LiHfIrSn [F-43m, #216] / ML-r2SCAN meta-GGA / electronic contribution to the dielectric constant from r2SCAN: 15.3
SrTiSnO5 [C2/c] / ML-r2SCAN meta-GGA / high-frequency dielectric constant ε∞: 4.12
ZnVSiO₅ [C2/c, #15] / ML-HSE06 hybrid DFT / high-frequency dielectric constant ε∞: 4.29
BaScON [Pca21] / ML-r2SCAN meta-GGA / high-frequency dielectric constant ε∞: 4.83
AgInGeSe₄ [I-4, #82] / ML-HSE06 hybrid DFT / high-frequency dielectric constant ε∞: 6.92
BaSrZr2O6 [R3] / ML-r2SCAN meta-GGA / electronic contribution to the dielectric constant from r2SCAN: 4.21
Ca₃SiSn₂F₁₈ [P-3m1, #164] / ML-r2SCAN meta-GGA / electronic contribution to the dielectric constant from r2SCAN: 1.98
Ag₂MgSiO₃S [Cm, #8] / ML-r2SCAN meta-GGA / electronic contribution to the dielectric constant from r2SCAN: 4.14
CaGa2SnN4 [Pmn21] / ML-r2SCAN meta-GGA / electronic contribution to the dielectric constant from r2SCAN: 5.88
TlFe₂S₃ [P2₁/m, #11] / ML-r2SCAN meta-GGA / electronic contribution to the dielectric constant from r2SCAN: 7.68
YSb₂(PO₄)₃ [P2₁/c, #14] / ML-r2SCAN meta-GGA / electronic contribution to the dielectric constant from r2SCAN: 3.30
ThZr₅Ge₂O₁₆ [P31m, #157] / ML-r2SCAN meta-GGA / electronic contribution to the dielectric constant from r2SCAN: 4.53
Au₂Se₃ (gold(III) selenide) [Cmc2₁, #36] / ML-r2SCAN and r2SCAN+rVV10 / high-frequency dielectric constant ε∞: 12.5
CdAl3GeN5 [I41/amd] / ML-r2SCAN meta-GGA / electronic contribution to the dielectric constant from r2SCAN: 4.94
Cs₂SnW₃O₁₂ [C2, #5] / ML-r2SCAN meta-GGA / electronic contribution to the dielectric constant from r2SCAN: 4.14
Ti₃Bi₃AsP₂O₁₅ [C2/m, #12] / ML-HSE06 hybrid DFT / high-frequency dielectric constant ε∞: 4.68
Al₈InBi₇O₂₄ [Pmc2₁, #26] / ML-r2SCAN meta-GGA / high-frequency dielectric constant ε∞: 4.86
CaZnIn₄Ge₂N₈ [P-4, #81] / ML-r2SCANh / high-frequency dielectric constant ε∞: 5.98
SrSnGdO5 [C2/c] / ML-HSE06 hybrid DFT / high-frequency dielectric constant ε∞: 3.61
MnP₄ (manganese tetraphosphide) [C222₁, #20] / ML-r2SCAN meta-GGA / high-frequency dielectric constant ε∞: 18.5
BeFeAlO₄ [Imma, #74] / ML-HSE06 hybrid DFT / high-frequency dielectric constant ε∞: 3.79
BaSrMgCu₃O₆ [P2₁/m, #11] / ML-HSE06 hybrid DFT / high-frequency dielectric constant ε∞: 4.38
Ca4Y2ZrPa2O14 [C2] / ML-r2SCAN meta-GGA / high-frequency dielectric constant ε∞: 3.97
TiSn₇O₁₆ [Cmmm, #65] / ML-r2SCAN and r2SCAN+rVV10 / high-frequency dielectric constant ε∞: 4.33
inverse spinel nickel cobaltite [Imma, #74] / ML-HSE06 hybrid DFT / high-frequency dielectric constant ε∞: 5.60
KMnSb [P4/nmm] / ML-HSE06 hybrid DFT / high-frequency dielectric constant ε∞: 7.15
ZnBe₂Se₃ [Imm2, #44] / ML-r2SCAN meta-GGA / electronic contribution to the dielectric constant from r2SCAN: 5.88
SrIn₂SiPb₂O₈ [Cc, #9] / ML-HSE06 hybrid DFT / high-frequency dielectric constant ε∞: 4.16
Be₂SiON₂ [P4mm, #99] / ML-r2SCAN meta-GGA / high-frequency dielectric constant ε∞: 3.83
C₂₀H₁₆N₂O₂ [P4, #75] / ML-r2SCAN+U and HSE06 / high-frequency dielectric constant ε∞: 3.06
KNb₃O₈ (potassium triniobate) [P2₁/m, #11] / ML-r2SCAN meta-GGA / electronic contribution to the dielectric constant from r2SCAN: 3.96
Zn2PdO4 [Cmmm] / ML-r2SCAN+U and HSE06 / high-frequency dielectric constant ε∞: 5.34